Mg6HfS8 in Fm-3m was studied in ML-r2SCAN meta-GGA, where its electronic dielectric constant equals 5.24.
I4/mcm W5Si3(101) on Fm-3m CaS(100) was studied in ML-r2SCAN+rVV10 with HSE06 band edges (remark: this method failed a lab check), where its barrier height ΦBn equals 0.76 eV.
Al on Si's site in K2Na4Zn3Si3S12 in P-1 was studied in ML-HSE06 hybrid DFT (remark: further charges may be stable), where its (+1/0) donor level above the valence band equals 0.53 eV.
trigonal Be3Ta6O11 in #164 was studied in ML-r2SCAN+rVV10, where its shear modulus equals 120 GPa.
Within ML-r2SCAN+rVV10, the (31-1) surface of monoclinic Rb2Y2SnS6 in #12 is found to have a surface energy of 0.44 J/m2.
Within ML-r2SCAN with hybrid band edges, an a-Y0.7Hf0.3ON0.43/InGaAs2 gate stack (remark: a learned potential made the glass; this method failed a lab check) is found to have a conduction band discontinuity (Y0.7Hf0.3O1N0.43 minus InGaAs2) of 2.20 eV.
Within ML-r2SCAN meta-GGA, monoclinic RaBi2F8 in #12 is found to have a predicted band gap of 4.91 eV.
HfC(100) deposited on CuAu(001) was studied in ML-r2SCAN+rVV10 (remark: this method failed a lab check), where its ideal work of separation equals 2.83 J/m2.
P42/mnm RuO2(110) on Pbam Bi2Al4O9(100), fit 3 was studied in ML-r2SCAN+rVV10 (remark: this method failed a lab check), where its ideal work of separation equals 0.62 J/m2.
Within ML-r2SCAN+rVV10 with HSE06 band edges, AgCl(110) on top of LaBr3(10-11) is found to have a VBM of AgCl relative to LaBr3 of 0.81 eV.
an AlSr/a-HfSiO4 gate stack was studied in ML-r2SCAN meta-GGA (remark: a learned potential made the glass), where its work of separation with slabs frozen at the interface geometry equals 2.11 J/m2.
Within an ML model of the study of a defect (r2SCAN+rVV10, against HSE06's band edges, with one trapped carrier's self-interaction removed), Na_{i} in monoclinic BaSn2S3 in #11 (remark: further charges may be stable) is found to have a defect formation energy (DFE) with EF at the center of the band gap, under defect-favoring growth conditions of 1.19 eV.
W2PdB6 in P63/mmc was studied in ML-r2SCAN meta-GGA, where its formation energy equals -0.23 eV/atom.
The (001) surface of tetragonal SrTaN in #129 was studied in an ML model of the study of adsorption in HSE06 (starting from r2SCAN's structures), where its energy of adsorption of HCOO from the Heyd–Scuseria–Ernzerhof (HSE06) functional equals -3.18 eV.
Within ML-vdW-DF3-opt2, trigonal Pt5Li7 in #164 is found to have a predicted band gap of 0.00 eV.
A dilute Sn solute in Ca in Im-3m was studied in ML-r2SCAN meta-GGA, where its enthalpy of solution from the pure element equals -1.38 eV.
ZrS2(0001) deposited on Ba2ZnN2(110), lattice match 3 was studied in ML-r2SCAN+rVV10 (remark: this method failed a lab check), where its ideal work of separation equals 0.68 J/m2.
Within ML-HSE06 with spin-orbit coupling, monoclinic K2RbLi3Ge3F18 in #5 is found to have a predicted band gap of 8.79 eV.
Ga-doped Ag at 750 K was studied in ML-r2SCAN meta-GGA, where its GB segregation free energy equals -0.19 eV.
Va_{Ir}^{×} in orthorhombic Sr3Ir2Zn in #62 (Ir-rich) was studied in ML-r2SCAN meta-GGA, where its formation enthalpy equals 0.78 eV.
orthorhombic Mg2PtO4 in #55 was studied in ML-r2SCAN meta-GGA, where its shear modulus equals 81 GPa.
tetragonal Ra3In2O5Cl2 in #139 was studied in ML-r2SCANh, where its electronic dielectric constant equals 3.74.
an a-Be0.7Sr0.3O/1L-WSe2 gate stack was studied in ML-r2SCAN with hybrid band edges (remark: a learned potential made the glass; this method failed a lab check), where its conduction band discontinuity (Be0.7Sr0.3O1 minus WSe2) equals 3.22 eV.
Within ML-r2SCAN+rVV10 with HSE06 band edges, AlSb(100) on top of KNbO3(100) is found to have a VBM of AlSb relative to KNbO3 of 3.31 eV.